Estimated by a model fitted to DFT

{"formula": "orthorhombic N2OSi2", "case": "interstitial vanadium diffusion, triply positive", "xc": "ML-predicted DFT-HSE06", "migration barrier [eV]": 0.92}
{"formula": "monoclinic HfO2", "case": "one Cr atom in an interstitial position and a single O interstitial side by side", "xc": "ML-HSE06", "pair binding energy at total charge +2 [eV]": 1.34}